Machine-learning estimates for known or invented materials (not simulated directly).

Mo<sub>2</sub>TaC<sub>2</sub> (Pbcn, no. 60) by ML-r²SCAN → K<sub>0</sub> 308 GPa